Estimates, from a fitted model

For each compound: ML-estimated fundamental band gap [electron volts]; ML-estimated Debye temperature [K]; ML-estimated thermal conductivity [W/mK]; ML-estimated static dielectric constant; ML-estimated bulk modulus B [GPa]
cubic Cs$_{2}$SnI$_{5.8}$Br$_{0.2}$ (Fm-3m, No. 225) 1.30 99 0.40 8.1 10.6
Mg2MoS6 2.20 270 3.1 7.8 26.1
Al0.05Cd0.95As0.06Te0.94 1.40 160 2.1 11.1 41.9
BaScAsSe 1.28 280 1.9 18.1 52
HgBr$_{0.6}$F$_{1.4}$ 3.09 140 0.76 14.0 49.7
K$_{4}$Zn$_{3}$HgP$_{4}$ 1.34 280 2.3 11.8 37.4
Cs2Ta15O32 0.38 380 2.5 27.4 151
YbBaO$_{3}$ 3.95 340 3.1 23.8 115
NaInS$_{0.8}$Se$_{1.2}$ 2.54 250 1.4 14.9 43.5
Cs$_{9}$Sb$_{13}$O$_{24}$ 3.12 170 1.4 10.3 21.2
KFeGeO4 (Ima2) 2.85 350 3.2 8.4 52
Rb$_{3}$Ga$_{3}$Co$_{2}$S$_{2}$Se$_{6}$ 1.74 190 1.2 8.6 25.9
PCl5 3.66 160 1.2 4.28 7.5
trigonal NiAl$_{2}$Se$_{4}$ (P-3m1, No. 164) 1.35 230 4.3 9.8 38.8
Cd0.89Mg0.11Se 1.99 180 3.0 9.4 52
CsYSnTe$_{4}$ 1.01 130 0.57 12.2 16.3
Ba2Cr0.05Sc0.95GaS5 2.59 280 1.1 13.7 53
erbium niobate 4.95 430 2.9 18.2 180
Mo$_{0.21}$Zr$_{0.79}$S$_{2}$ 1.16 280 4.8 31.4 46.3
KCo(BO$_{2}$)$_{3}$ 3.62 480 3.7 5.8 59
Ba2CoTe3 0.93 170 0.8 14.0 31.6
Cs$_{3}$Sb$_{0.1}$Bi$_{1.9}$Cl$_{9}$ 3.08 140 0.30 11.1 13.7
In0.1Ga0.9P 2.24 420 24 11.3 84
RbNaO 3.07 260 1.7 11.0 35.5
LaAgTe2 (P-421m) 1.19 190 0.9 17.9 44.2
ScLiBr$_{4}$O$_{12}$ 5.10 280 1.4 8.9 26.8
Sn0.1Pb0.9Se0.9S0.1 0.16 170 1.0 264 51
Cs$_{5}$Fe$_{6}$BiSe$_{10}$ 0.68 160 0.9 12.3 21.3
CsCo$_{2}$Br$_{3}$ 2.05 120 0.72 6.8 15.0
AsAuO4 2.69 200 7.0 5.8 24.2
Ni$_{11}$V$_{6}$O$_{26}$ 2.35 550 6.2 8.3 143
TiAs2H4O9 3.82 420 2.1 9.8 43.2